ML-r²SCAN+rVV10 with HSE06 band edges gives R3m Ga3PO7(11-20) on Pnma GdScO3(001), fit 2 (remark: 4f levels left out) a valence band discontinuity ΔEv (positive if higher in the film) of -1.33 eV.
ML-r²SCAN+rVV10 predicts that B1 Eu1 N8 (space group Pm, monoclinic) has an incompressibility of 34.5 GPa.
ML-hybrid DFT (HSE06) gives amorphous Sr43Si25Al19Ta13 oxide (remark: a learned potential made the glass) an estimated Eg (with band tails) of 5.26 eV.
ML-DFT (r2SCAN) predicts that the (100) face of magnesium gallium yttrium oxide (MgGa₂Y₂O₇) (space group P2₁/m, monoclinic) has an ionisation energy of 6.54 eV.
ML-DFT (r2SCAN) predicts that the (311) surface of Rh2BGa (space group Fm-3m) has an E_surf of 1.52 J/m^2.
ML-r²SCAN+rVV10 predicts that Sc(0001) on PbF2(110) (fluorite structure) (remark: this method failed a lab check) has a W_sep of 3.29 J/m^2.
ML-hybrid DFT (HSE06) predicts that HfNi₁₂Zn₃ intermetallic (space group Im3̄m, cubic) has an estimated energy gap of 0.00 eV.
ML-r²SCAN+U gives Bi1 Li3 Mn4 Ni10 O21 (space group P222₁, orthorhombic) a formation enthalpy of -1.55 eV atom⁻¹.
ML-DFT (r2SCAN) gives Bi3 Br9 Ca5 K2 Se6 (space group Pm, monoclinic) an estimated energy gap of 2.00 eV.
ML-DFT (r2SCAN) gives Li1 N12 Nb3 Si6 (space group P4̄m2, tetragonal) a G-modulus of 83 GPa.
ML-r²SCAN+rVV10 with HSE06 band edges gives the P6̄m2 NbN(101̄1)/Pm3̄m BaSnO₃(100) contact (remark: this method failed a lab check) an electron barrier height of -0.83 eV.
ML-r²SCAN+rVV10 with HSE06 band edges predicts that a R3̄m RbPrSe₂(101̄4)/Fd3̄m Ge(110) heterostructure, coincidence cell 2 (remark: 4f levels left out) has a valence band discontinuity ΔEv (positive if higher in the film) of -1.55 eV.
ML-r²SCAN+rVV10 predicts that monolayer PdS2 on PtTe has an unrelaxed work of adhesion of 0.32 J/m^2.
an ML model of a dielectric-dependent hybrid + SOC gives the LaSc₀.₇₅Y₀.₂₅O₃/LaInO₃ interface, pseudomorphic on LaInO₃(001) (remark: this method failed a lab check) a valence band discontinuity ΔEv (positive if higher in the first layer) of -0.16 eV.
ML-DFT (r2SCAN) gives amorphous 28.7Al₂O₃·28.7Y₂O₃·36.1HfO₂·6.6Ga₂O₃ (remark: a learned potential made the glass) a static dielectric constant of 14.9.
ML-DFT (r2SCAN) gives calcium rhodium silicide (Ca₂RhSi) (space group R3m, rhombohedral) a r2SCAN plasma frequency of 4.54 eV.